compound	symmetry	functional	remark	estimated VBM–CBM gap [eV]
NaKMnTe<sub>2</sub>	P3m1	ML-HSE06	-	2.69
Na6CuCl8	P1	ML-HSE06	-	2.73
Mn<sub>2</sub>PbCdCl<sub>8</sub>	P2/m	ML-HSE06	-	4.36
LaAlIn<sub>5</sub>S<sub>6</sub>N<sub>3</sub>	Cc	ML-HSE06	-	2.19
AgCrZrS<sub>4</sub>	Imma	an ML model of an optimally tuned hybrid with spin-orbit coupling	-	1.48
Zn<sub>5</sub>Se<sub>4</sub>S	I-4	ML-HSE06	-	2.60
Ti<sub>4</sub>GaC<sub>2</sub>S	I4<sub>1</sub>22	ML-HSE06	-	0.00
RbPrAs<sub>2</sub>O<sub>7</sub>	P2<sub>1</sub>/c	ML-HSE06	4f levels left out	5.73
BaSr<sub>3</sub>Sc<sub>8</sub>Ti<sub>4</sub>S<sub>24</sub>	Cm	ML-HSE06 with spin-orbit coupling	-	1.74
NaMg<sub>3</sub>NiBiO<sub>5</sub>	I4/mmm	ML-HSE06	-	0.00
SrPtIr<sub>2</sub>O<sub>6</sub>	Cmmm	ML-HSE06	-	0.00
InAlMoO<sub>6</sub>	P4<sub>2</sub>nm	ML-HSE06	-	2.46
Zr<sub>7</sub>Al<sub>2</sub>SnW	P2/c	ML-HSE06	-	0.00
Li<sub>2</sub>NaTiOF<sub>5</sub>	P-4	ML-HSE06	-	6.16
BeGeO<sub>3</sub>	P6<sub>3</sub>cm	ML-HSE06	-	5.22
Sc<sub>2</sub>Ge<sub>4</sub>O<sub>11</sub>	C2	ML-HSE06	-	5.64